Estimates, from a fitted model

Columns: ML-estimated thermal conductivity [W/(m K)]; ML-estimated incompressibility [GPa]
Ga2MgSn: 45, 51
AgGd(WO4)2: 1.9, 115
Zr1.12Ir0.98Sb0.81In0.09: 5.2, 161
Bi2F3I6Rb3: 0.31, 16.7
ClCoO: 6.2, 38.0
Sc3Ga4Co5Se17: 2.0, 46.3
K3As3Pb2S8: 0.75, 21.0
NiH2O1.4S0.6: 4.3, 45.4
AlAs8GaZn9: 3.0, 68
Ce3O12Sb5: 1.9, 57
Cd4Zr3S10: 1.4, 64
Zr0.9Ti0.1CoSb (F-43m, No. 216): 12, 134
BiLiRb (P4/nmm, No. 129): 1.0, 18.6
AgAsBe: 3.2, 87
KScSe4Sn: 1.0, 23.9
La3BrO3.9Se0.1: 2.9, 81
CsI3Na2: 0.67, 13.2
Sc0.8Yb0.2BO3: 8, 161
NiSe8Ta4: 2.0, 79
GdMo2O8Rb: 2.4, 51
GeSc4Se4: 2.0, 66
Ta2NiS6: 8, 53
CuCr1.4Sn0.6S4: 1.4, 82
Li3NbS3.02Se0.98: 1.9, 18.6